Wherever a method is named below, the value is a machine-learned estimate of what it would give, not a calculation or measurement. Some random noise has been added.

What does estimated HSE06 give for the pair binding energy (neutral charge states, negative if unbound) of C occupying one N site adjacent to As at a site normally held by O in Si2N2O? 1.8 eV.
According to estimated HSE06, the neutral binding energy (referenced to the two isolated neutral defects, positive if pairing is favoured) for an interstitial H atom immediately neighbouring substitutional Hf on the Ti site in anatase TiO2 equals 1.1 eV.
Q: What is the estimated HSE06 pair binding strength (energy by which the neutral pair lies below its separate neutral constituents) for the 1NN complex of Ta on the B sublattice with an extra vanadium atom between lattice sites in BAs (F-43m)? A: 0.95 eV.
For a system consisting of the nearest-neighbour configuration of an extra Ti atom between lattice sites and an interstitial Mn atom in diamond, the estimated HSE06 pair binding energy (energy of the isolated neutral defects minus that of the neutral pair) is 5.06 eV.
At the estimated HSE06 level, the pair stabilization energy (energy saved by combining two neutral defects into a neutral complex) for the nearest-neighbour configuration of substitutional Au on the Be site and the Na_i defect in wurtzite BeO is about 6.7 eV.
Method: estimated HSE06; property: defect-defect binding energy; structure: a defect pair in MgO with a single vanadium interstitial next to an interstitial Cu atom (remark: all defects neutral); value: about 2.4 eV.
The pair binding energy obtained with estimated HSE06 for the V_Cu defect immediately neighbouring Al on the Cu sublattice in cuprite Cu2O (remark: all defects neutral) is 2.2 eV.
According to estimated HSE06, the binding energy (energy released when two neutral defects form a neutral pair) for MgO containing an interstitial B atom and the C_i defect as nearest neighbours equals about 5.8 eV.
Result for the nearest-neighbour configuration of C at an interstitial site and the Zr interstitial in SiO2 (P3221), estimated HSE06 level, defect binding energy (pair and separate parts all uncharged, positive means bound): 3.9 eV.
Estimated HSE06 predicts the pairwise binding energy for a complex of Nb at a site normally held by B and Ni occupying one B site at nearest-neighbour separation in BAs (remark: all defects neutral) to be 1.5 eV.
Entry for a single Zr atom replacing Cu next to a vacant Cu site in Cu2O: estimated HSE06 complex binding energy (sum of the two neutral formation energies minus that of the neutral pair) = 3.69 eV.
